Calculated results with some random noise added

- monoclinic HfO2, C on O's site next to S on O's site: approximate HSE06 (remark: a level of C_O–S_O may be missing) ε(+2/+1) referenced to the valence band edge 2.21 eV